# Approximate values from a learned model for known or invented materials (not first-principles results)

We ran ML-r2SCAN meta-GGA on amorphous tin indium gallium oxide (In/(Sn+In+Ga) = 0.31, Ga/(Sn+In+Ga) = 0.13) (remark: a learned potential made the glass) and found that its static dielectric constant is 14.8.

We ran ML-RPBE on a (3-1-21) slab of NiRh3Al4 intermetallic in R3 and found that its adsorption energy of O by RPBE is -0.48 eV.

When Lu4Sc6Te5P5 in Immm is calculated with ML-r2SCAN meta-GGA (remark: without LO-TO splitting), the highest zone-center phonon frequency is 337 cm-1.

We ran ML-r2SCAN meta-GGA on Fe3Ir4 in I4/mmm and found that its plasma frequency is 4.30 eV.

When the (112) surface of Ba4MgAu3 in Pmm2 is calculated with ML-RPBE, the adsorption energy of S by RPBE is -2.42 eV.

We ran ML-RPBE on a (130) slab of La3Ir3Ga2 intermetallic in Cmcm and found that its adsorption energy of H by RPBE is -0.61 eV.

We ran ML-r2SCAN meta-GGA on Ag2CdGeS4 in Pmn21 and found that its static dielectric constant is 9.3.

When a-K0.59Zn0.33W0.08Ox is calculated with ML-r2SCAN+rVV10 (remark: a learned potential made the glass), the Young's modulus is 33.8 GPa.

When Ti8GeSi7 in P-1 is calculated with ML-r2SCAN, quasi-harmonic to first order, the mean linear thermal expansion at 300 K by r2SCAN is 8.3 10⁻⁶/K.

When WBe2C2 in P63/mmc is calculated with ML-r2SCAN meta-GGA, the predicted band gap is 0.00 eV.

We ran ML-HSE06 hybrid DFT on the (100) surface of SrLa2O4 in Pnma (from the bulk band edges) and found that its ionization energy is 4.65 eV.

We ran ML-r2SCAN meta-GGA on Sc6In3Ga3Au4 intermetallic in P-62m and found that its plasma frequency is 2.83 eV.

We ran ML-r2SCAN meta-GGA on the ReSi/Ga2AsP(110) interface and found that its interface energy is 1.54 J/m².

We ran ML-r2SCAN meta-GGA on B2NiRh in P4/mmm and found that its shear modulus is 83 GPa.

When La2Hf2Se7 in Fd-3m is calculated with ML-HSE06 hybrid DFT (remark: without LO-TO splitting), the highest zone-center phonon frequency is 234 cm-1.

We ran ML-r2SCAN+U on MgFe2(P2O7)2 in P-1 (remark: without LO-TO splitting) and found that its highest zone-center phonon frequency is 1251 cm-1.